Estimates, from a fitted model

Columns: ML-estimated highest optical phonon frequency [cm^-1]; ML-estimated melting temperature [kelvin]
Cu11Nb6Se26, 320, 1108
H6S2O9, 3400, 358
CdKN, 390, 1004
Ag6Zn3B4O12, 1200, 1182
In0.11Fe1.89SiO5, 1000, 1624
CaAl0.28Ir0.72O3, 730, 1714
FeBa4SbS8, 400, 1353
Be0.94Sr0.06O, 1000, 1953
F2, 1100, 78.0
Mn2KO4, 720, 1573
lead iodate, 760, 814
TlRb2TeCl5, 270, 693
LuH1.96P0.004N0.016, 1300, 1490
scandium dichloride, 330, 1038
Ga4La2O9, 790, 1908
rhombohedral Sr0.9Ca0.1CN2 (R-3m), 2100, 1488
Mg1.97Fe0.03GeO4, 800, 2030
HgLi6SrTe3O11, 750, 1024
As0.3P0.7, 450, 925
Nb2BaSr3O9, 840, 2062
trigonal GaSrGeH (P3m1), 1100, 983
As5.71CeP0.15 (Pm-3m), 300, 1143
AuCAs, 1200, 980
AlCr15LuSi10, 490, 1720